Neural-network predictions for materials that may not exist (not simulated directly).

The (100) facet of Ba2GeOsPb2O9 (Pna21) (from the bulk band edges) was studied in ML-r²SCAN, where its ionization potential equals 4.72 eV. Within ML-HSE, the (102) facet of Be2SSe (I-42d) (from the bulk band edges) is found to have an ionization potential of 6.73 eV. Within ML-HSE, the (105) facet of SrMg4Te5 (Immm) (from the bulk band edges) is found to have an ionization potential of 4.78 eV. Within ML-r²SCAN, the (10-14) facet of Li2Nb2SeS3 (P3m1) (from the bulk band edges) is found to have an ionization potential of 4.08 eV. The (011) facet of Bi2Si2O7 (P-1) (from the bulk band edges) was studied in ML-HSE, where its ionization potential equals 6.74 eV. The (10-11) facet of Be2LaSbO6 (R-3) (from the bulk band edges) was studied in ML-r²SCAN, where its ionization potential equals 6.39 eV. The (100) surface of AgNi2TaS4 (P-42m) (from the bulk band edges) was studied in ML-HSE, where its ionization potential equals 5.62 eV. Within ML-r²SCAN+rVV10, the (011) facet of MgZnBr4 (Cmcm) (from the bulk band edges) is found to have an ionization potential of 7.54 eV. Within ML-HSE, the (100) facet of Na2LiScF6 (P21/c) (from the bulk band edges) is found to have an ionization potential of 10.17 eV. The (111) surface of Cs3MnF7 (P4/mbm) (from the bulk band edges) was studied in ML-r²SCAN+U, where its ionization potential equals 6.38 eV. Within ML-r²SCAN+rVV10, the (010) facet of Ca2Hg4Te3S3 (Cc) (from the bulk band edges) is found to have an ionization potential of 5.46 eV. The (11-20) facet of ZnBe3Se4 (R3m) (from the bulk band edges) was studied in ML-HSE, where its ionization potential equals 5.97 eV. The (010) facet of CuBe2AlS4 (Pmn21) (from the bulk band edges) was studied in ML-r²SCAN, where its ionization potential equals 5.79 eV. The (101) facet of Ba9Ac2S12 (C2/m) (from the bulk band edges) was studied in ML-HSE, where its ionization potential equals 5.11 eV. Within ML-HSE, the (100) surface of MgCo2V2O8 (P-1) (from the bulk band edges) is found to have an ionization potential of 8.13 eV. The (11-20) surface of MnTe (P63/mmc) (from the bulk band edges) was studied in ML-r²SCAN+rVV10, where its ionization potential equals 4.81 eV. The (001) facet of CaTbCuTe3 (P21/m) (from the bulk band edges) was studied in ML-HSE (remark: 4f levels left out), where its ionization potential equals 5.17 eV. Within ML-r²SCAN, the (0001) facet of LuAlCO (R-3m) (from the bulk band edges) is found to have an ionization potential of 3.07 eV. The (101) facet of Cu2CdGeSe2S2 (C2) (from the bulk band edges) was studied in ML-HSE, where its ionization potential equals 5.88 eV. Within ML-HSE, the (100) facet of NaBiTeO5 (P-1) (from the bulk band edges) is found to have an ionization potential of 6.25 eV. The (001) facet of Ba7SrCdSn7Te16 (C2/c) (from the bulk band edges) was studied in ML-HSE, where its ionization potential equals 4.63 eV. Within ML-HSE, the (10-10) surface of AlPaGeO6 (P-31c) (from the bulk band edges) is found to have an ionization potential of 7.79 eV. The (113) surface of TiNb2O7 (C2/m) (from the bulk band edges) was studied in ML-HSE, where its ionization potential equals 8.23 eV. The (0001) facet of RaZr(LaO3)2 (R-3c) (from the bulk band edges) was studied in ML-r²SCAN, where its ionization potential equals 3.10 eV. Within ML-r²SCAN, the (010) facet of Ag2GeSeS2 (Cmc21) (from the bulk band edges) is found to have an ionization potential of 5.70 eV. Within ML-HSE, the (101) surface of Ti2RuPdSn2 (I-42d) (from the bulk band edges) is found to have an ionization potential of 4.59 eV. Within ML-HSE, the (111) facet of Sr2Sc2O5 (Pnma) (from the bulk band edges) is found to have an ionization potential of 4.90 eV. The (11-2) facet of Zr3TeSe2O3 (C2/m) (from the bulk band edges) was studied in ML-HSE, where its ionization potential equals 5.41 eV. The (112) facet of CaZnSe2 (P-4m2) (from the bulk band edges) was studied in ML-r²SCAN+rVV10, where its ionization potential equals 5.46 eV. Within ML-HSE, the (110) facet of Ba2NbN3 (C2/c) (from the bulk band edges) is found to have an ionization potential of 2.94 eV. The (110) facet of Ca6Al3As3PbO19 (P212121) (from the bulk band edges) was studied in ML-HSE, where its ionization potential equals 6.66 eV. The (111) facet of Sr3GaP3 (Cmce) (from the bulk band edges) was studied in ML-HSE, where its ionization potential equals 3.32 eV.